Estimated by a model fitted to DFT

{"formula": "orthorhombic MoO3(100)/monoclinic NdSe2(100) interface", "xc": "surrogate r2SCAN+rVV10", "interfacial work of separation [J m-2]": 0.57}
{"formula": "Tl(0001) on Ta-ended TaB2(0001) (aluminium diboride structure)", "xc": "surrogate r2SCAN+rVV10", "remark": "this method has passed no lab check, and failed one on pairs that react", "interfacial work of separation [J m-2]": 2.25}